Surrogate-model predictions

ML-predicted HSE06 run on 4H-SiC, nearest-neighbor pair of a manganese atom at an interstitial site and aluminum at a silicon site (remark: shallow levels aren't counted) finished: ε(+1/0) − E_V = 1.68 eV
surrogate HSE06 run on baddeleyite (ZrO2), missing oxygen atom next to a lithium interstitial (remark: shallow levels aren't counted) finished: transition level above valence band (0/-1) = 5.04 eV